BePbCl6 (space group R-3); ML-r²SCAN+rVV10; bulk elastic modulus 16.7 GPa
USe2Cl2 (space group C2/m); ML-r²SCAN+rVV10; bulk elastic modulus 23.3 GPa
Ca8Tl2CN (space group P6mm); ML-r2SCAN; bulk elastic modulus 35.4 GPa
MnAl2Ga3O8 (space group Cmc21); ML-r²SCAN+U; bulk elastic modulus 172 GPa
Ge2TeS6 (space group C2221); ML-r²SCAN+rVV10; bulk elastic modulus 18.8 GPa
CuS (space group Fm-3m); ML-r2SCAN; bulk elastic modulus 106 GPa
Ba3Sb2 (space group Pnma); ML-r²SCAN+rVV10; bulk elastic modulus 27.6 GPa
Rh2SnGe (space group Pmmn); ML-r2SCAN; bulk elastic modulus 156 GPa
Sr3Ge6Pt6N2 (space group I-42m); ML-r2SCAN; bulk elastic modulus 120 GPa
Rb8H3Sb (space group I4/mmm); ML-r2SCAN; bulk elastic modulus 8.0 GPa
Cs2SrSnO3 (space group P21/m); ML-r2SCAN; bulk elastic modulus 27.1 GPa
Rb2MgSnTe4 (space group I-42m); ML-r²SCAN+rVV10; bulk elastic modulus 20.2 GPa
Li2CdBr4 (space group Cmmm); ML-r²SCAN+rVV10; bulk elastic modulus 24.6 GPa
V4NbC5 (space group C2/m); ML-r2SCAN; bulk elastic modulus 308 GPa
AgFe2Se2I (space group P3m1); ML-r2SCAN; bulk elastic modulus 40.4 GPa
KHgSb (space group P63/mmc); ML-r2SCAN; bulk elastic modulus 25.4 GPa
CsPrTe4 (space group P4/nbm); ML-r²SCAN+rVV10; bulk elastic modulus 28.6 GPa
Ca2FeAlO5 (space group Ima2); ML-r²SCAN+U; bulk elastic modulus 140 GPa
Sr3Ni2Ge3 (space group Cmcm); ML-r2SCAN; bulk elastic modulus 51.1 GPa
Hf3NiCo2Al3 (space group P-62m); ML-r2SCAN; bulk elastic modulus 153 GPa
Au4Zn3Ir (space group I4/mmm); ML-r2SCAN; bulk elastic modulus 160 GPa
V9Cu3Ru5Rh (space group C2/m); ML-r2SCAN; bulk elastic modulus 227 GPa
Y3PtTe (space group P21/m); ML-r2SCAN; bulk elastic modulus 65 GPa
PaAu2Sc (space group I4/mmm); ML-r2SCAN; bulk elastic modulus 118 GPa